# Learned estimates of DFT results for materials that may not exist (not simulated directly)

- intermetallic EuY4 (I4/mmm), (101) surface plane: ML-DFT-r2SCAN work function Φ 2.9 eV
- lead iodate (Pb(IO3)2) (P-1): ML-r2SCAN+rVV10 shear modulus of elasticity 21 GPa
- NbV3Sb4O20 (P2), O migration by the vacancy mechanism, charge: -2, path: the easiest: ML-r2SCAN on a learned potential's paths migration barrier 1.1 eV
- Cs3GeSe3 (C2/c): ML-DFT-r2SCAN r2SCAN electronic dielectric constant 4.2